Neural-network predictions (not calculations):

According to ML-PBEsol, tetragonal LaCeO₂ (112) in P4̄m2 has a surface energy of 0.8 J/m2. At the ML-r²SCAN with HSE06 band edges level, an IrSn/CdZnTe₂ (001) stack (remark: this method failed a lab check) shows an electron barrier of 0.7 eV. According to ML-r2SCAN, orthorhombic ScPtAl (001) in Pnma has a work function of 3.5 eV. According to ML-r²SCAN+rVV10 with HSE06 band edges, a film of Al₃Sc (111) on YVO₄ (100) has an electron barrier of 0.3 eV.